Machine-learning estimates, not calculations

compound & space group & system & method & result \\
\hline
4H-SiC & - & lithium replacing a carbon atom next to interstitial iron & estimated HSE06 & binding energy (positive if they attract) (Fermi level at the conduction band's bottom) 1.34 eV \\
monoclinic HfO2 & P21/c & Re_Hf-V_O complex & estimated HSE06 & association energy for Re_Hf(+2) + v_O(+2) → Re_Hf–v_O(+4) -0.77 eV \\
hexagonal GaN & - & manganese at a gallium site next to substitutional niobium on the gallium sublattice & surrogate HSE06 & Fermi-level-dependent binding energy at mid-gap 1.23 eV \\